# Learned estimates of DFT results for known or invented materials (not simulated directly)

* CaLaPTe (space group R3m), temperature: 300: ML-r2SCAN+rVV10 mean lattice thermal conductivity with one isotope of each element at 300 K by the Boltzmann equation in r2SCAN 5.6 W/(m K)
* Ba(110) on B-ended HfB2(0001) (aluminium diboride structure): ML-r2SCAN+rVV10 (remark: this method failed a lab check) work of separation 3.21 J/m²
* BaPdInAl (space group R3m): ML-r2SCAN plasma frequency 4.36 eV
* ordered GaSb0.75As0.25 (space group P-43m), Ga_i migration, ion charge: 3, path: the easiest: ML-r2SCAN+rVV10 on a learned potential's paths migration barrier 0.69 eV
* interface between crystalline HfNbN2 and ZrO2: ML-r2SCAN (remark: a learned potential made the glass; this method failed a lab check) effective work function 3.82 eV
* ThZr4 (space group I4/m): ML-PBEsol + SOC resistivity at 300 K 54 μΩ cm
* Li2SnHgP2 (space group P1): ML-r2SCAN formation energy -0.38 eV per atom
* Na2NiRh2S6 (space group C2/m): ML-HSE06 estimated band gap 1.39 eV
* NaLi2Ga2O3(BO3) (space group Cmc21), (010) surface, from the bulk band edges: ML-r2SCAN ionization potential 6.32 eV
* GdV2Al20 (space group Fd-3m), (110) facet: ML-r2SCAN work function 4.23 eV
* AuGa3O6 (space group Fd-3m): ML-HSE06 electronic permittivity 4.60
* amorphous HfO2-Ta2O5-SiO2 (molar ratio 66.7:25.8:7.5): ML-r2SCAN+rVV10 (remark: a learned potential made the glass) Young's modulus 117 GPa
* In2AsO (space group P4/mmm), (104) facet: ML-r2SCAN adsorption energy of NH2 by r2SCAN 0.00 eV
* AgPt2 (space group Cmcm), (023) surface: ML-RPBE adsorption energy of O by RPBE 1.45 eV
* InGeSe (space group R-3m), chlorine substitutional on selenium: ML-DD-RSH-CAM (remark: further charges may be stable) transition level above valence band (+1/0) 0.90 eV
* Mg5ZnO6 (space group C2/m), F on O's site: ML-r2SCAN with HSE06 band edges (remark: further charges may be stable) transition level above valence band (+1/0) 5.40 eV
* In0.25Ga0.75P/In0.5625Ga0.4375P on In0.4375Ga0.5625As(001): ML-HSE06 + SOC (remark: this method failed a lab check) hole barrier from the first layer into the second 0.14 eV
* Cu2Sn3O8 (space group C2/m), (111) facet, from the bulk band edges: ML-HSE06 ionization potential 7.86 eV
* ZrIr2/CdZnTe2(110) interface: ML-r2SCAN interface energy 0.93 J/m²
* Sc2Se3 (space group C2/m), Rh on Sc's site: ML-HSE06 (remark: further charges may be stable) transition level above valence band (+1/0) 0.01 eV
* RbAcSiO4 (space group P21/m), at 300 K: ML-r2SCAN isotopically pure lattice thermal conductivity 1.47 W/(m K)
* Hf4Te9 (space group P-3m1): ML-r2SCAN+rVV10 bulk modulus 28.4 GPa
* Ba6Hf2As3H2Cl9 (space group I4mm): ML-r2SCAN+rVV10 mean electron effective mass 0.58 electron masses
* HfNb3Bi2C2 (space group P3m1): ML-r2SCAN bulk modulus 149 GPa
* Ca3Zn2O2N2 (space group R-3m): ML-HSE06 (remark: without LO-TO splitting) highest zone-center phonon frequency 636 cm⁻¹
* Al5In4Te8PdRh3 (space group Pmm2): ML-r2SCAN+rVV10 bulk modulus 68 GPa
* Fd-3m YPt2(100) on I-42d CuInSe2(110): ML-r2SCAN+rVV10 with HSE06 band edges (remark: this method failed a lab check) electron barrier -0.08 eV
* CuAgGeTe3 (space group P1), germanium antisite on the tellurium site: ML-HSE06 (remark: further charges may be stable) transition level above valence band (0/-1) 0.15 eV
* cubic ScPd3(100) deposited on rhombohedral KYS2(10-14): ML-r2SCAN+rVV10 (remark: this method failed a lab check) work of separation 1.39 J/m²
* cerium(IV) orthosilicate (space group I41/a), yttrium substitutional on cerium: ML-DD-RSH-CAM (remark: further charges may be stable) transition level above valence band (+1/0) 0.93 eV
* Cu2CoF9 (space group Pmmm): ML-r2SCAN+U+rVV10 bulk modulus 88 GPa
* LaHg5 (space group P6/mmm), (21-30) surface: ML-r2SCAN+rVV10 work function 3.89 eV